Values estimated by a neural network for materials that may not exist.

Crystal, Method, Remark, Valence band offset of the first layer with respect to the second layer [eV]
"InGaAs (50% In)/In0.3125Al0.6875As0.8125Sb0.1875 heterojunction, coherently strained to (001)-oriented GaAs", ML-HSE06 with spin–orbit coupling, this method failed a lab check, 0.1
"AlGaAs (6.25% Al)/GaPSb (31.25% Sb) heterojunction, coherently strained to (001)-oriented GaAs", ML-HSE06 with spin–orbit coupling, this method failed a lab check, -0.2
In0.1875Al0.5Ga0.3125Sb/In0.25Al0.25Ga0.5Sb on InP(001), ML-HSE06 with spin–orbit coupling, this method failed a lab check, -0.1
"InAlAs (75% In)/InGaSb (6.25% In) heterojunction, coherently strained to (001)-oriented InAs0.6875P0.3125", ML-HSE06 with spin–orbit coupling, this method failed a lab check, -0.8
"ZnTe/Hg0.375Mg0.625S0.8125Te0.1875 heterojunction, coherently strained to (001)-oriented Hg0.0625Cd0.9375S", ML-HSE06 with spin–orbit coupling, this method failed a lab check, 1.1
"Si0.375Ge0.5625Sn0.0625/GaN heterojunction, coherently strained to (001)-oriented GaAs", ML-HSE06 with spin–orbit coupling, this method failed a lab check, 1.2
"InGaSb (25% In)/In0.8125Al0.1875As0.9375Sb0.0625 heterojunction, coherently strained to (110)-oriented InP", ML-HSE06 with spin–orbit coupling, this method failed a lab check, 0.9
Al0.1875Ga0.8125Sb/Zn0.5Mg0.5Se on InAs(110), ML-HSE06 with spin–orbit coupling, this method failed a lab check, 1.9
"InAs/In0.0625Al0.6875Ga0.25As0.1875Sb0.8125 heterojunction, coherently strained to (110)-oriented InAs", ML-HSE06 with spin–orbit coupling, this method failed a lab check, -0.3
"In0.4375Al0.5Ga0.0625As/AlGaAs (25% Al) heterojunction, coherently strained to (001)-oriented GaAs", ML-HSE06 with spin–orbit coupling, this method failed a lab check, 0.0
"InAsP (31.25% P)/InAlAs (68.75% In) heterojunction, coherently strained to (001)-oriented InP", ML-HSE06 with spin–orbit coupling, this method failed a lab check, 0.1
"InGaAs (75% In)/CdSe heterojunction, coherently strained to (001)-oriented AlAs0.25Sb0.75", ML-HSE06 with spin–orbit coupling, this method failed a lab check, 0.8
"InGaAs (12.5% In)/Al0.1875Ga0.8125As0.75P0.25 heterojunction, coherently strained to (001)-oriented GaAs", ML-HSE06 with spin–orbit coupling, this method failed a lab check, 0.2
"InAlP (25% In)/CdS heterojunction, coherently strained to (001)-oriented In0.25Al0.75As", ML-HSE06 with spin–orbit coupling, this method failed a lab check, 0.8
"CdS0.3125Se0.5625Te0.125/InAlAs (93.75% In) heterojunction, coherently strained to (110)-oriented InP", ML-HSE06 with spin–orbit coupling, this method failed a lab check, -0.8
GaAs0.625P0.375/AlAs0.6875P0.3125 on GaAs(001), ML-HSE06 with spin–orbit coupling, this method failed a lab check, 0.6